Properties predicted by machine learning for materials that may not exist.

* InAlAs (In content 6.25%)–GaAsP (P content 12.5%) heterointerface, strained to GaAs (001): ML-HSE06+SOC (remark: this method failed a lab check) VBM of the first layer relative to the second layer -0.47 eV
* Sn–SiSn (Sn content 12.5%) heterointerface, strained to Ge (110): ML-HSE06+SOC (remark: this method failed a lab check) VBM of the first layer relative to the second layer 0.60 eV
* SiGe (Ge content 87.5%)–CdMgSe (Cd content 12.5%) heterointerface, strained to Zn0.875Cd0.125Se (001): ML-HSE06+SOC (remark: this method failed a lab check) VBM of the first layer relative to the second layer 2.06 eV
* In0.375Al0.5Ga0.125N–InGaN (In content 25%) heterointerface, strained to GaN (0001): ML-HSE06+SOC (remark: this method failed a lab check) VBM of the first layer relative to the second layer -0.11 eV
* InGaAs (In content 75%)–Al0.125Ga0.875As0.8125Sb0.1875 heterointerface, strained to InAs (001): ML-HSE06+SOC (remark: this method failed a lab check) VBM of the first layer relative to the second layer -0.28 eV
* Al0.75Ga0.25As0.25Sb0.75–In0.0625Al0.9375As0.3125Sb0.6875 heterointerface, strained to In0.375Al0.625As (001): ML-HSE06+SOC (remark: this method failed a lab check) VBM of the first layer relative to the second layer 0.12 eV
* In0.625Al0.25Ga0.125As0.4375Sb0.5625/In0.875Ga0.125As0.8125Sb0.1875 on Al0.5625Ga0.4375Sb(001): ML-HSE06+SOC (remark: this method failed a lab check) VBM of the first layer relative to the second layer 0.12 eV
* In0.4375Al0.5625As/In0.125Al0.875Sb on Zn0.125Cd0.875Se(001): ML-HSE06+SOC (remark: this method failed a lab check) VBM of the first layer relative to the second layer -0.64 eV
* InGaAs (In content 37.5%)–InAlAs (In content 56.25%) heterointerface, strained to InP (001): ML-HSE06+SOC (remark: this method failed a lab check) VBM of the first layer relative to the second layer 0.28 eV
* In0.3125Al0.6875As0.5625P0.4375–Al0.625Ga0.375As0.875Sb0.125 heterointerface, strained to In0.3125Ga0.6875As (001): ML-HSE06+SOC (remark: this method failed a lab check) VBM of the first layer relative to the second layer -0.37 eV
* AlPSb (Sb content 25%)–AlAs0.375P0.5625Sb0.0625 heterointerface, strained to AlP0.6875Sb0.3125 (001): ML-HSE06+SOC (remark: this method failed a lab check) VBM of the first layer relative to the second layer 0.22 eV
* In0.3125Al0.3125Ga0.375As0.75Sb0.25–AlPSb (Sb content 87.5%) heterointerface, strained to GaSb (110): ML-HSE06+SOC (remark: this method failed a lab check) VBM of the first layer relative to the second layer 0.07 eV
* Si0.09375Ge0.90625/Si0.71875Ge0.28125 on Si0.5Ge0.5(001): ML-HSE06+SOC (remark: this method failed a lab check) VBM of the first layer relative to the second layer 0.56 eV
* Cd0.5Mg0.5S0.625Se0.375–InAlAs (In content 37.5%) heterointerface, strained to InP (110): ML-HSE06+SOC (remark: this method failed a lab check) VBM of the first layer relative to the second layer -1.42 eV
* Ge–Al0.9375Ga0.0625As0.9375Sb0.0625 heterointerface, strained to InP (001): ML-HSE06+SOC (remark: this method failed a lab check) VBM of the first layer relative to the second layer 1.00 eV
* Al0.4375Ga0.5625As0.375P0.625–AlGaP (Al content 18.75%) heterointerface, strained to Al0.75Ga0.25As (110): ML-HSE06+SOC (remark: this method failed a lab check) VBM of the first layer relative to the second layer -0.01 eV
* AlPSb (Sb content 18.75%)–GaAsSb (Sb content 31.25%) heterointerface, strained to In0.6875Al0.3125P (001): ML-HSE06+SOC (remark: this method failed a lab check) VBM of the first layer relative to the second layer -0.73 eV
* GaAsSb (Sb content 56.25%)–AlGaAs (Al content 12.5%) heterointerface, strained to GaSb (001): ML-HSE06+SOC (remark: this method failed a lab check) VBM of the first layer relative to the second layer 0.20 eV
* InGaP (In content 56.25%)–In0.25Ga0.75As0.625P0.375 heterointerface, strained to GaAs (001): ML-HSE06+SOC (remark: this method failed a lab check) VBM of the first layer relative to the second layer -0.33 eV
* SiGe (Ge content 87.5%)–Hg0.3125Zn0.6875S0.375Se0.625 heterointerface, strained to MgS (001): ML-HSE06+SOC (remark: this method failed a lab check) VBM of the first layer relative to the second layer 1.11 eV
* AlGaSb (Al content 31.25%)–InAsSb (Sb content 25%) heterointerface, strained to GaSb (001): ML-HSE06+SOC (remark: this method failed a lab check) VBM of the first layer relative to the second layer 0.18 eV
* AlGaSb (Al content 18.75%)–InAlSb (In content 25%) heterointerface, strained to InAs0.75P0.25 (001): ML-HSE06+SOC (remark: this method failed a lab check) VBM of the first layer relative to the second layer 0.17 eV
* Ge0.875Sn0.125/Si0.4375Ge0.5625 on Si0.5Ge0.5(001): ML-HSE06+SOC (remark: this method failed a lab check) VBM of the first layer relative to the second layer 0.72 eV
* GaAsP (P content 18.75%)–Zn0.1875Cd0.3125Mg0.5Se heterointerface, strained to Al0.4375Ga0.5625As (001): ML-HSE06+SOC (remark: this method failed a lab check) VBM of the first layer relative to the second layer 1.14 eV
* In0.75Ga0.25As0.4375P0.5625–InGaAs (In content 31.25%) heterointerface, strained to InP (001): ML-HSE06+SOC (remark: this method failed a lab check) VBM of the first layer relative to the second layer -0.28 eV
* CdSe–AlAsSb (Sb content 31.25%) heterointerface, strained to InAs0.3125P0.6875 (001): ML-HSE06+SOC (remark: this method failed a lab check) VBM of the first layer relative to the second layer -0.82 eV
* HgCdS (Hg content 37.5%)–Zn0.1875Mg0.8125S0.625Te0.375 heterointerface, strained to InAs (001): ML-HSE06+SOC (remark: this method failed a lab check) VBM of the first layer relative to the second layer -0.24 eV
* AlSb–AlGaSb (Al content 93.75%) heterointerface, strained to GaSb (001): ML-HSE06+SOC (remark: this method failed a lab check) VBM of the first layer relative to the second layer -0.03 eV
* Al0.6875Ga0.3125As0.375P0.625–ZnCdS (Zn content 68.75%) heterointerface, strained to GaAs (001): ML-HSE06+SOC (remark: this method failed a lab check) VBM of the first layer relative to the second layer 0.95 eV
* InGaN (In content 12.5%)–Mg0.0625Cd0.25Zn0.6875O heterointerface, strained to GaN (0001): ML-HSE06+SOC (remark: this method failed a lab check) VBM of the first layer relative to the second layer 0.00 eV
* In0.5Al0.3125Ga0.1875As–InAsP (P content 37.5%) heterointerface, strained to Si0.21875Ge0.78125 (110): ML-HSE06+SOC (remark: this method failed a lab check) VBM of the first layer relative to the second layer -0.15 eV
* SiGe (Ge content 62.5%)–SiGe (Ge content 50%) heterointerface, strained to Ge (110): ML-HSE06+SOC (remark: this method failed a lab check) VBM of the first layer relative to the second layer 0.08 eV